# A fitted model's guesses for possibly hypothetical materials

## SrNb2Ni6Bi2Rh9 (P4/n)
ML-DFT (r2SCAN) results
formation energy: -0.2 eV per atom

## Mn3TeO6 (P-1)
ML-DFT (r2SCAN) results
electron effective mass: 0.5 electron masses

## SnPdS2(101) surface (Cmcm), from the bulk band edges
ML-r2SCAN+rVV10 results
ionization energy: 5.1 eV

## NH4Cd(HPO4)F (Pnma)
ML-r2SCAN+rVV10 results
hole mass: 4 m_e

## BiNbO4 (P-1), Sn on Bi's site, in the growth that favours it most
ML-r2SCAN with HSE06 band edges results
remark: further charges may be stable
formation energy with Fermi level in mid gap: 0.9 eV

## amorphous Sn37Mo32Ge31 oxide
ML-DFT (r2SCAN) results
remark: a learned potential made the glass
static dielectric constant: 10

## I4/mmm In (101) contact on Cmc21 BaMgF4 (010)
ML-r2SCAN+rVV10 with HSE06 band edges results
remark: this method failed a lab check
electron barrier: 3.0 eV

## P42/mnm RuO2 (100) contact on R-3m LaCuO2 (01-12)
ML-r2SCAN+rVV10 with HSE06 band edges results
remark: this method failed a lab check
electron barrier: 2.6 eV

## SnGeAu4S4 (C2)
ML-DFT (r2SCAN) results
estimated band gap: 1.3 eV

## amorphous SiO2/HfO2 with an oxide layer of 50% In and 50% Mg
ML-DFT (r2SCAN) results
remark: a learned potential made the glass; this method failed a lab check; the HfO2 is largely crystalline
threshold shift: -0.27 V

## Sr3Ca17Al6Cd6O35 (P-1)
ML-DFT (r2SCAN) results
static dielectric constant: 15

## FrBaTaS4 (P21/m)
ML-r2SCAN+rVV10 results
hole mass: 1.6 m_e